Machine-learning estimates, not calculations

{"formula": "alpha-quartz silica", "sg": "P3221", "case": "pair made of an interstitial N atom and an interstitial Cr atom (N_i–Cr_i)", "xc": "ML-predicted HSE", "remark": "shallow levels aren't counted", "donor ionization energy (+/0) [eV]": 3.52}
{"formula": "hafnon (hafnium silicate)", "case": "pair made of a substitutional Sn impurity at the Si site and a substitutional Al impurity at the Si site (SnSi–AlSi)", "xc": "estimated HSE", "remark": "shallow levels aren't counted", "double donor level (2+/+) below Ec [eV]": 7.21}
{"formula": "2H-molybdenum disulphide", "sg": "P63/mmc", "case": "pair made of a Mo self-interstitial and an interstitial Li atom (Mo_i–Li_i)", "xc": "estimated HSE", "remark": "shallow levels aren't counted", "double donor level (2+/+) below Ec [eV]": 0.7}
{"formula": "monoclinic hafnia", "sg": "P21/c", "case": "pair made of a substitutional Si impurity at the O site and a substitutional N impurity at the O site (SiO–NO)", "xc": "estimated HSE", "remark": "shallow levels aren't counted", "transition level (3+/+) below Ec [eV]": 2.76}
{"formula": "2H-aluminum nitride", "case": "pair made of a N self-interstitial and a substitutional C impurity at the N site (N_i–C_N)", "xc": "ML-HSE", "remark": "shallow levels aren't counted", "triple donor level (3+/2+) below Ec [eV]": 5.14}
{"formula": "wurtzite zinc oxide", "sg": "P63mc", "case": "pair made of a substitutional Be impurity at the Zn site and a substitutional Ag impurity at the Zn site (BeZn–AgZn)", "xc": "ML-HSE", "remark": "shallow levels aren't counted", "donor ionization energy (+/0) [eV]": 2.25}
{"formula": "4H-SiC", "sg": "P63mc", "case": "Mg on Si's site next to Zn on C's site", "xc": "surrogate HSE", "remark": "shallow levels aren't counted", "double acceptor level (−/2−) below Ec [eV]": 1.15}
{"formula": "α-aluminum oxide", "case": "pair made of an O self-interstitial and an interstitial Cr atom (O_i–Cr_i)", "xc": "ML-HSE", "remark": "shallow levels aren't counted", "acceptor level (0/−) below Ec [eV]": 3.42}
{"formula": "ordered Hf0.5Zr0.5O2", "sg": "Pc", "case": "pair made of a substitutional W impurity at the Hf site and a substitutional Sr impurity at the Zr site (WHf–SrZr), alloy in an ordered configuration", "xc": "surrogate HSE", "remark": "shallow levels aren't counted", "transition level (4−/5−) below Ec [eV]": 0.3}
{"formula": "hexagonal gallium nitride", "case": "pair made of an interstitial Fe atom and an interstitial F atom (Fe_i–F_i)", "xc": "ML-estimated HSE", "remark": "shallow levels aren't counted", "acceptor level (0/−) below Ec [eV]": 0.03}
{"formula": "zinc-blende GaAs", "sg": "F-43m", "case": "Re on Ga's site next to a vacancy of Ga", "xc": "ML-HSE", "remark": "shallow levels aren't counted", "double acceptor level (−/2−) below Ec [eV]": 0.32}
{"formula": "InGaZnO4", "sg": "P2/m", "case": "Sc on In's site next to a vacancy of In, an ordered alloy", "xc": "ML-predicted HSE", "remark": "shallow levels aren't counted", "triple acceptor level (2−/3−) below Ec [eV]": 1.43}
{"formula": "monoclinic gallium(III) oxide", "case": "pair made of a substitutional Mn impurity at the Ga site and a substitutional Ge impurity at the Ga site (MnGa–GeGa)", "xc": "estimated HSE", "remark": "shallow levels aren't counted", "triple donor level (3+/2+) below Ec [eV]": 3.95}
{"formula": "diamond cubic silicon", "sg": "Fd-3m", "case": "pair made of an interstitial Fe atom and an interstitial C atom (Fe_i–C_i)", "xc": "ML-HSE", "remark": "shallow levels aren't counted", "acceptor level (0/−) below Ec [eV]": 0.1}
{"formula": "CuAu-I ordered InGaAs2", "sg": "P-4m2", "case": "Ag on In's site next to Mo on Ga's site, an ordered alloy", "xc": "estimated HSE", "remark": "shallow levels aren't counted", "acceptor level (0/−) below Ec [eV]": 0.43}
{"formula": "anatase titanium dioxide", "case": "pair made of a substitutional Ga impurity at the Ti site and a substitutional C impurity at the O site (GaTi–CO)", "xc": "ML-predicted HSE", "remark": "shallow levels aren't counted", "transition level (0/3−) below Ec [eV]": 0.21}
{"formula": "argutite (germania)", "case": "pair made of a substitutional Ga impurity at the Ge site and a substitutional Ga impurity at the Ge site (GaGe–GaGe)", "xc": "surrogate HSE", "remark": "shallow levels aren't counted", "double acceptor level (−/2−) below Ec [eV]": 2.84}
{"formula": "BN", "sg": "F-43m", "case": "In on B's site next to a vacancy of B", "xc": "estimated HSE", "remark": "shallow levels aren't counted", "acceptor level (0/−) below Ec [eV]": 3.78}
{"formula": "monoclinic zirconium dioxide", "sg": "P21/c", "case": "pair made of an O self-interstitial and an interstitial Fe atom (O_i–Fe_i)", "xc": "ML-predicted HSE", "remark": "shallow levels aren't counted", "donor ionization energy (+/0) [eV]": 3.05}
{"formula": "2H-tungsten diselenide", "sg": "P63/mmc", "case": "pair made of an interstitial Cu atom and a substitutional Sn impurity at the W site (Cu_i–Sn_W)", "xc": "surrogate HSE", "remark": "shallow levels aren't counted", "acceptor level (0/−) below Ec [eV]": 1.2}
{"formula": "zinc-blende Si0.5Ge0.5", "case": "pair made of an interstitial Mn atom and a Si vacancy (Mn_i–V_Si), alloy in an ordered configuration", "xc": "estimated HSE", "remark": "shallow levels aren't counted", "double acceptor level (−/2−) below Ec [eV]": 0.1}
{"formula": "tetragonal STO", "sg": "I4/mcm", "case": "pair made of a substitutional Cu impurity at the Sr site and a substitutional As impurity at the Ti site (CuSr–AsTi)", "xc": "ML-estimated HSE", "remark": "shallow levels aren't counted", "double donor level (2+/+) below Ec [eV]": 2.88}
{"formula": "ceria (cerium dioxide)", "sg": "Fm-3m", "case": "pair made of a substitutional Sn impurity at the Ce site and a substitutional Ga impurity at the Ce site (SnCe–GaCe)", "xc": "estimated HSE", "remark": "shallow levels aren't counted", "double donor level (2+/+) below Ec [eV]": 2.98}
{"formula": "cubic yttria", "case": "pair made of a substitutional Mo impurity at the Y site and a substitutional Ge impurity at the Y site (MoY–GeY)", "xc": "surrogate HSE", "remark": "shallow levels aren't counted", "transition level (4+/3+) below Ec [eV]": 4.02}